Estimated by a model fitted to DFT

{"compound": "monoclinic HfO2", "space_group": "P21/c", "system": "Re on Hf's site next to interstitial Be", "method": "ML-predicted HSE06", "defect-pair binding energy for Re_Hf(0) + Be_i(0) → Re_Hf–Be_i(0) [eV]": 0.83}